According to ML-r2SCAN, MnTlP3Se6 in I4/mmm has a first moment of the normalized phonon density of states of 177 cm-1.
According to ML-r2SCAN, La3BeCrO7 in P63 has a first moment of the normalized phonon density of states of 348 cm-1.
According to ML-r2SCAN, Lu2GeO5 in P21/c has a first moment of the normalized phonon density of states of 356 cm-1.
According to ML-r2SCAN, OsLi5O6 in C2/m has a first moment of the normalized phonon density of states of 381 cm-1.
At the ML-r2SCAN level, FeAg2SiSe4 in I-42m shows a first moment of the normalized phonon density of states of 156 cm-1.
According to ML-r2SCAN, Fe2Cu2Ba3Se5S2 in I4/mmm has a first moment of the normalized phonon density of states of 138 cm-1.
At the ML-r2SCAN+rVV10 level, Bi3ScSe3S3 in P4/nmm shows a first moment of the normalized phonon density of states of 138 cm-1.
At the ML-r2SCAN level, WZn in Fd-3m shows a first moment of the normalized phonon density of states of 159 cm-1.
According to ML-r2SCAN, Sr2SiHgO5 in P63mc has a first moment of the normalized phonon density of states of 339 cm-1.
According to ML-r2SCAN, BeHgS2 in I-42d has a first moment of the normalized phonon density of states of 265 cm-1.
At the ML-r2SCAN level, K3Al9Si6Mo2As2O38 in P-1 shows a first moment of the normalized phonon density of states of 478 cm-1.
According to ML-r2SCAN+rVV10, PbHfSe in P4/nmm has a first moment of the normalized phonon density of states of 112 cm-1.
At the ML-r2SCAN level, TiAl2BaO3N2 in P212121 shows a first moment of the normalized phonon density of states of 422 cm-1.
At the ML-r2SCAN level, Mo3W4V4 in I4/mmm shows a first moment of the normalized phonon density of states of 203 cm-1.
According to ML-r2SCAN, RuTiSi in P42/mmc has a first moment of the normalized phonon density of states of 248 cm-1.
According to ML-r2SCAN+rVV10, H6C7Se2S in P4/mbm has a first moment of the normalized phonon density of states of 985 cm-1.
According to ML-r2SCAN, CaGeBi2WO9 in P4mm has a first moment of the normalized phonon density of states of 338 cm-1.
According to ML-r2SCAN+U, Ba2RaScFeO6 in Imm2 has a first moment of the normalized phonon density of states of 264 cm-1.
According to ML-r2SCAN, InLiF4 in C2/c has a first moment of the normalized phonon density of states of 289 cm-1.
At the ML-r2SCAN+U level, Nb2Mn2O7 in C2/m shows a first moment of the normalized phonon density of states of 343 cm-1.
At the ML-r2SCAN+rVV10 level, Tl2SiTe3 in Pnma shows a first moment of the normalized phonon density of states of 107 cm-1.
According to ML-r2SCAN, AcZnB3O7 in Cmm2 has a first moment of the normalized phonon density of states of 552 cm-1.
At the ML-r2SCAN level, YAlWO6 in P-31c shows a first moment of the normalized phonon density of states of 402 cm-1.
At the ML-r2SCAN level, Hf3Sc4O12 in P-1 shows a first moment of the normalized phonon density of states of 363 cm-1.